Formula, Space group, System, Functional, Remark, Result
CeGaAgS₄, #82, -, ML-r²SCANh, without LO-TO splitting, ω_max(Γ) 353 1/cm
Cr₉Sc₅U₄(310) slab, #12, -, ML-r²SCAN, -, work function Φ 3.38 eV
CuMgLaGe₂, #119, -, ML-r²SCAN, -, formation energy from the elements -0.57 eV per atom
FeTlSbF₆, #1, -, ML-r²SCAN+U and HSE06, -, ε(0) 13.3
"Zn₃Au/ZrO₂ interface, interfacial oxygen 7 nm⁻²", -, -, ML-r²SCAN, a learned potential made the glass, ideal work of separation with unrelaxed surfaces 3.61 J/m2
SiAuSb₂Se₄, #15, -, ML-HSE, -, predicted Eg 0.10 eV
Pd₉CaBa₂(0001) slab, #166, -, ML-r²SCAN, -, work function Φ 2.31 eV
C₁₃H₉Cl₂N₅O₂S, #2, -, ML-r²SCAN+rVV10, -, hole effective mass mh* 8.3 mₑ
lanthanum orthoferrite (LaFeO₃), #167, (101̄4) surface, ML-r²SCAN+U, -, E_vac − E_VBM 5.75 eV
Ru₂VB(112̄4) slab, #194, -, ML-r²SCAN, -, work function Φ 4.63 eV
Ca3Mg5, Cmmm, (010) surface, ML-r²SCAN, -, work function Φ 3.08 eV
Nb₆C₅/GaSb(110) contact, -, -, ML-r²SCAN with HSE06 band edges, this method failed a lab check, Schottky barrier to the conduction band 0.28 eV
Ir₃CuCrHfS₁₀, #3, -, ML-r²SCAN, without LO-TO splitting, ω_max(Γ) 412 1/cm
rock salt-type BaO(001) with a Cr(110) overlayer, -, -, ML-r²SCAN+rVV10, this method failed a lab check, work of separation 1.10 J/m2
Co-ended FeSi-type CoSi(111) with a Na(110) overlayer, -, -, ML-r²SCAN+rVV10, this method failed a lab check, work of separation 1.56 J/m2
Hf₃Zr/Al₂O₃ interface, -, -, ML-r²SCAN, a learned potential made the glass; this method failed a lab check, EWF 3.67 eV
Ga₅NiSc₆, #65, -, ML-r²SCAN, -, predicted Eg 0.00 eV
Y6In4SbRh2Au, Amm2, -, ML-r²SCAN, -, ωp 2.67 eV
BaSrZn2O2Se2, P3m1, "Cr on Zn's site, in the growth that favours it most", ML-r²SCAN with HSE06 band edges, further charges may be stable, ΔHf (EF = E_VBM + Eg/2) 1.90 eV
ZnGaPO, P2, (013) surface, ML-r²SCAN+rVV10, -, E_vac − E_VBM 5.43 eV
pseudobrookite-type Ta₃N₅(110) with a La(111) overlayer, -, -, ML-r²SCAN+rVV10 with HSE06 band edges, -, Schottky barrier to the conduction band 0.26 eV
bcc niobium metal, -, dilute limit of O doping, ML-r²SCAN, -, solution energy relative to the elemental solute -2.83 eV
In₀.₅₆₂₅Al₀.₁₈₇₅Ga₀.₂₅P/Cd₀.₁₂₅Mg₀.₈₇₅Se (substrate: GaAs₀.₆₈₇₅P₀.₃₁₂₅(001)), -, -, ML-HSE06 with spin–orbit coupling, this method failed a lab check, conduction band offset ΔEc (positive if lower in the first layer) -0.07 eV
As₂Te₂S, #166, interstitial Ga atom (Gaᵢ), "an ML model of the study of a defect (r²SCAN+rVV10, against HSE06's band edges)", further charges may be stable, "defect formation energy E_f (EF at midgap, most favorable chemical potentials) 1.65 eV"